Estimated by a model fitted to DFT

Within ML-predicted r²SCAN+rVV10, LaRh₂(111) on NaCl(100) (remark: this method failed a lab check: work of separation) is found to have a work of separation of 0.51 J/m².

Within ML-predicted r²SCAN+rVV10, Os(0001) on Ba₃P₂O₈(0001) (remark: this method failed a lab check: work of separation) is found to have a work of separation of 0.54 J/m².

Fd-3m HfMo2(100) on Fm-3m CsF(100) was studied in ML-predicted r²SCAN+rVV10 (remark: this method failed a lab check: work of separation), where its work of separation equals 0.81 J/m².

Within ML-predicted r²SCAN+rVV10, Na(110) on Ga2O3(100) (β-gallia structure) (remark: this method failed a lab check: a work of adhesion's change between two substrates) is found to have a work of separation of 0.8 J/m².

KMgF₃(110) on CuInSe₂(110) was studied in ML-predicted r²SCAN+rVV10, where its work of separation equals 0.74 J/m².

Fm-3m Ir(100) on R-3m RbHoS2(0001) was studied in ML-predicted r²SCAN+rVV10 (remark: this method failed a lab check: work of separation), where its work of separation equals 0.45 J/m².

Within ML-predicted r²SCAN+rVV10, Cd(101̄1) on Al(111) is found to have a work of separation of 1.39 J/m².

Within ML-predicted r²SCAN+rVV10, a film of La(001) on HfN(110) (rock salt type) (remark: this method has passed no lab check, and failed one on pairs that react) is found to have a work of separation of 2.96 J/m².